# Predictions of a model fitted to DFT for real and hypothetical materials

With an ML model of a learned potential, we obtain for amorphous Ge52Se40Te8 a mass density of 4.8 g cm⁻³. Calculations on BaZnSiO4 (P1) with ML-r2SCAN+U and HSE06 yield a static εr of 9. Calculations on Zr2AsSe (P63/mmc) with ML-DFT-HSE06 yield an estimated energy band gap of 0.0 eV. With ML-DFT-HSE06, we obtain for CoSnF7 (P-1) an ε_inf of 2.5. With ML-HSE06 with spin–orbit coupling, we obtain for the Ga0.6875In0.3125Sb/Al0.4375In0.5625As heterojunction (substrate: GaSb(001)) (remark: this method failed a lab check) a conduction-band offset (second layer minus the first layer) of -0.3 eV. Calculations on a neutral vacancy on the nickel sublattice (VNi) in Li8BaNi4 (I4/mmm) (under nickel-rich conditions) with ML-DFT-r2SCAN yield an E_form of 0.3 eV. Calculations on Cu3SnTe3 (100) (P21/c) with ML-DFT-r2SCAN yield a surface energy of 0.2 J/m^2. Calculations on amorphous Si0.67Ta0.18Al0.15O1.115N0.6 with an ML model of a learned potential yield a mass density of 3.8 g cm⁻³. With ML-r2SCAN with HSE06 band edges, we obtain for a vacancy on the zirconium sublattice (VZr) in BaZrWO6 (P-31c) (at the defect's most favorable μ limit) (remark: further charges may be stable) a formation energy with the Fermi level at midgap of 4.0 eV. With an ML model of a dielectric-dependent hybrid with spin–orbit coupling, we obtain for the β-AlGa0.75In0.25O3/β-Ga0.5Al1.5O3 heterojunction (substrate: β-Al1.5Ga0.5O3(001)) (remark: this method failed a lab check) a conduction-band offset (second layer minus the first layer) of 0.9 eV. With ML-DFT-r2SCAN, we obtain for GdHPo (P-6m2) a modulus of elasticity in shear of 43 GPa. With ML-r2SCAN+rVV10 with HSE06 band edges, we obtain for the KCl(110)–La(111) interface an electron injection barrier of 1.3 eV. With ML-r2SCAN+rVV10, we obtain for Im-3m Fe(111) on I-42d CuAlTe2(110) (remark: this method failed a lab check) a work per unit area to separate the interface into two free surfaces of 2.0 J/m^2. Calculations on Cs11Ca6BiH22 (P1) with ML-DFT-r2SCAN yield a modulus of elasticity in shear of 9 GPa. With ML-DFT-r2SCAN, we obtain for a-SiO2 with a Ta3Bi overlayer (remark: a learned potential made the glass) a work of adhesion Wad for rigid separation of 0.3 J/m^2. Calculations on Cs2PdAg2 (Immm) with ML-DFT-HSE06 yield an estimated energy band gap of 0.0 eV.